In place of calculations or measurements, all entries below give a machine-learned model's estimate of what the named method would yield. Some random noise has been added.

Checked the surrogate HSE06 defect-defect binding energy for a pair of adjacent defects in LaAlO3 comprising a single Zr atom replacing Al and a single Nb interstitial (remark: all defects neutral) and got 0.9 eV.
In the case of the first-neighbour pair formed by an interstitial Pd atom and Be on the Si sublattice in zircon, ZrSiO4, the binding energy (drop in energy from two distant neutral defects to one neutral pair) from surrogate HSE06 is 6.5 eV.
[surrogate HSE06] The association energy (energy released on pairing, with all species neutral) for the 1NN complex of the Zn_i defect with Mn at an interstitial site in Si3N4 is 2.0 eV.
For the O interstitial in the first coordination shell of a single Ru atom replacing Ga in GaP (F-43m), the association energy (energy released on pairing, with all species neutral) expected from surrogate HSE06 is 0.6 eV.
